Predictions of a model fitted to DFT for possibly hypothetical materials (not simulated directly):

When AsCoO₄ (space group P2₁/c, no. 14) is calculated with ML-HSE06, the electronic contribution to the dielectric constant is 4.86.

We ran ML-r2SCAN+rVV10 on Cmc21 BaZnF4(010) on Fm-3m KBr(100), fit 2 (remark: this method failed a lab check) and found that its work of separation per unit area is 0.31 J/m2.

We ran an ML model of the study of adsorption in HSE06 (starting from r2SCAN's structures) on Y₂LiIn₃Si(01-15) surface (space group P-3m1, no. 164) and found that its energy of adsorption of CH₃ from the Heyd–Scuseria–Ernzerhof (HSE06) functional is 0.27 eV.

We ran ML-r2SCAN on Ca₃Mg₃V₂ (space group P-62m, no. 189) and found that its ωp is 2.64 eV.

We ran an ML model of the study of adsorption in HSE06 (starting from r2SCAN's structures) on BaMgPd₂Zn₂(11-20) surface (space group P-3m1, no. 164) and found that its HSE06 adsorption energy of H is -0.36 eV.

When Cu₃VS₄ (100) with a TbAs (100) overlayer, fit 2 is calculated with ML-r2SCAN+rVV10 with HSE06 band edges (remark: this method failed a lab check; 4f levels left out), the n-type barrier height is 0.57 eV.

When RbLi₂PaTe₄ (space group P2/m, no. 10) is calculated with ML-r2SCAN+rVV10, the electron effective mass is 8.8 m₀.

When NbGe₉Mo₂As₅P₁₀(010) surface (space group Imm2, no. 44) is calculated with ML-RPBE, the OH adsorption energy (RPBE) is -0.08 eV.

When the CdS/In₀.₈₁₂₅Al₀.₁₈₇₅As₀.₁₂₅P₀.₈₇₅ heterojunction, coherently strained to (110)-oriented InP is calculated with ML-HSE06 with spin–orbit coupling (remark: this method failed a lab check), the valence-band edge of CdS above that of In₀.₈₁₂₅Al₀.₁₈₇₅As₀.₁₂₅P₀.₈₇₅ is -0.95 eV.

When La₂ZnGa (space group Fm-3m, no. 225) is calculated with ML-r2SCAN, the ωp is 3.45 eV.

When Cs3UVSnF12 (space group P21) is calculated with ML-r2SCAN+U+rVV10, the predicted energy gap is 1.64 eV.

We ran ML-r2SCAN+rVV10 on RhSi (100) with a NbRh₃ (100) overlayer (remark: this method failed a lab check) and found that its work of separation per unit area is 4.35 J/m2.

We ran an ML model of the study of a defect (r2SCAN, against HSE06's band edges) on a chlorine interstitial defect in LiBaScS₃ (space group Cmcm, no. 63) (remark: further charges may be stable) and found that its E_form (mid-gap Fermi level, growth conditions favoring the defect) is 2.71 eV.

When La4BiSe2 (space group Cmcm) is calculated with ML-r2SCAN, the ωp is 1.93 eV.

When Cr₂IrSe₅ (space group P2₁2₁2₁, no. 19) is calculated with ML-r2SCAN+rVV10, the mean κ_lat at 300 K with no phonon–isotope scattering (r2SCAN phonon BTE) is 8.2 W/(m K).

We ran ML-r2SCAN+rVV10 with HSE06 band edges on the TiN (001)/rutile-type SnO₂ (101) interface and found that its n-type barrier height is -0.41 eV.

We ran ML-r2SCAN+rVV10 on Li₂O (111) with a LaLuO₃ (100) overlayer (remark: this method failed a lab check) and found that its work of separation per unit area is 0.77 J/m2.

When K7TaP4 (space group Pmn21) is calculated with ML-r2SCAN+rVV10, the mh* is 6.0 m₀.

We ran ML-r2SCAN on melt-quenched amorphous W-Co (24 at.% Co, balance W) (remark: a learned potential made the glass; the modulus is about 15% above a fully relaxed glass's) and found that its modulus of elasticity is 213 GPa.

We ran ML-r2SCAN on K2Pr2GeSe6 (space group Cc) and found that its electronic contribution to the dielectric constant is 5.34.

When the (10-10) surface of Fe3Rh (space group P63/mmc) is calculated with ML-r2SCAN, the surface energy is 2.08 J/m2.

When Fm-3m LaS(100) on P63/mmc CaAgP(0001) is calculated with ML-r2SCAN+rVV10 with HSE06 band edges (remark: this method failed a lab check), the n-type barrier height is 0.58 eV.

When Lu₂InNiIr (space group P6mm, no. 183) is calculated with ML-r2SCAN, the shear modulus μ is 40.4 GPa.

We ran ML-r2SCAN on melt-quenched amorphous Ni-Fe-B-Ga (23 at.% Fe, 18 at.% B and 6 at.% Ga, balance Ni) (remark: a learned potential made the glass) and found that its E_form is -0.07 eV/atom.